Estimated by a model fitted to DFT

Task: estimate the ML-estimated HSE06 result for a scandium–hafnium defect pair (Sc$_{Ce}$–Hf$_{Ce}$) in ceria (CeO$_{2}$) (remark: shallow levels aren't counted).
Answer: (1−/0) charge transition level above the VBM 0.93 eV